Machine-learning estimates, not calculations

Crystal; Symmetry; System; Functional; Remark; Result
quartz (O2Si); P3221, trigonal; substitutional hafnium impurity at the silicon site paired with a substitutional iron impurity at the silicon site; estimated HSE06; shallow levels aren't counted; transition level ε(+/0) measured from the VBM 0.96 eV
2H-Se2W; -; interstitial cobalt paired with interstitial beryllium; ML-HSE06; shallow levels aren't counted; transition level ε(2+/+) measured from the VBM 0.6 eV
beta-Ga2O3; C2/m, monoclinic; interstitial cobalt paired with a substitutional nitrogen impurity at the oxygen site; estimated HSE06; shallow levels aren't counted; transition level ε(2+/+) measured from the VBM 1.41 eV
AlN; -; interstitial nickel paired with interstitial chlorine; ML-HSE06; shallow levels aren't counted; transition level ε(2+/+) measured from the VBM 1.67 eV
GaN; -; gallium interstitial paired with a substitutional zirconium impurity at the gallium site; ML-predicted HSE06; shallow levels aren't counted; transition level ε(4+/2+) measured from the VBM 1.52 eV
zinc-blende GaAs; F-43m; vacancy of Ga next to interstitial As; estimated HSE06; shallow levels aren't counted; transition level ε(+/0) measured from the VBM 0.11 eV
4H-SiC; P63mc; C on Si's site next to interstitial K; ML-estimated HSE06; shallow levels aren't counted; transition level ε(+/-) measured from the VBM 2.94 eV
hexagonal La2O3; P-3m1, trigonal; substitutional zirconium impurity at the lanthanum site paired with a substitutional arsenic impurity at the lanthanum site; estimated HSE06; shallow levels aren't counted; transition level ε(-/3-) measured from the VBM 4.33 eV
ordered Hf0.5Zr0.5O2; Pc, monoclinic; substitutional strontium impurity at the hafnium site paired with a substitutional carbon impurity at the oxygen site, an ordered alloy; ML-predicted HSE06; shallow levels aren't counted; transition level ε(2-/4-) measured from the VBM 3.9 eV
diamond (C); -; interstitial oxygen paired with interstitial potassium; ML-predicted HSE06; shallow levels aren't counted; transition level ε(+/-) measured from the VBM 2.96 eV
baddeleyite-type HfO2; -; oxygen interstitial paired with interstitial iron; ML-predicted HSE06; shallow levels aren't counted; transition level ε(+/0) measured from the VBM 2.33 eV
monoclinic O2Zr; -; interstitial chlorine paired with a substitutional tungsten impurity at the zirconium site; ML-predicted HSE06; shallow levels aren't counted; transition level ε(-/2-) measured from the VBM 4.82 eV
O4SiZr; I41/amd, tetragonal; substitutional nitrogen impurity at the oxygen site paired with a substitutional calcium impurity at the silicon site; ML-predicted HSE06; shallow levels aren't counted; transition level ε(3+/2+) measured from the VBM 1.51 eV
cubic O3Sc2; -; substitutional titanium impurity at the scandium site paired with a substitutional arsenic impurity at the scandium site; ML-HSE06; shallow levels aren't counted; transition level ε(3+/+) measured from the VBM 2.69 eV
cubic In2O3; -; substitutional strontium impurity at the indium site paired with a substitutional hafnium impurity at the indium site; surrogate HSE06; shallow levels aren't counted; transition level ε(+/0) measured from the VBM 0.34 eV
alpha-Al2O3; R-3c, rhombohedral; interstitial hydrogen paired with interstitial cobalt; ML-estimated HSE06; shallow levels aren't counted; transition level ε(0/-) measured from the VBM 7.36 eV
BN; F-43m; Nb on B's site next to Re on B's site; ML-HSE06; shallow levels aren't counted; transition level ε(2+/+) measured from the VBM 2.84 eV
tetragonal SrTiO3; I4/mcm; As on O's site next to Be on Ti's site; ML-estimated HSE06; shallow levels aren't counted; transition level ε(2-/3-) measured from the VBM 2.32 eV
cubic O3Y2; -; interstitial lithium paired with interstitial chlorine; ML-HSE06; shallow levels aren't counted; transition level ε(0/-) measured from the VBM 5.61 eV
InGaZnO4; P2/m; Al on Ga's site next to interstitial Fe, an ordered alloy; ML-HSE06; shallow levels aren't counted; transition level ε(3+/2+) measured from the VBM 0.77 eV
CuAu-I ordered In0.5Ga0.5As; P-4m2, tetragonal; substitutional scandium impurity at the indium site paired with a substitutional iron impurity at the gallium site, an ordered alloy; ML-predicted HSE06; shallow levels aren't counted; transition level ε(0/-) measured from the VBM 0.38 eV
zinc-blende ZnSe; F-43m; K on Zn's site next to Li on Zn's site; surrogate HSE06; shallow levels aren't counted; transition level ε(+/0) measured from the VBM 0.02 eV
InP; -; substitutional tungsten impurity at the indium site paired with a substitutional arsenic impurity at the indium site; estimated HSE06; shallow levels aren't counted; transition level ε(3+/2+) measured from the VBM 0.57 eV
2H-MoS2; P63/mmc; interstitial Cl next to interstitial H; ML-HSE06; shallow levels aren't counted; transition level ε(2+/0) measured from the VBM 0.27 eV